Compound	Space group	Theory	Result
WCsO₃F	P6̄, no. 174	ML-GW (G0W0 from r2SCAN)	estimated band gap 5.86 eV
Sc12Ti12Al11Ga2	P21/m	ML-r2SCAN	formation energy -0.37 eV per atom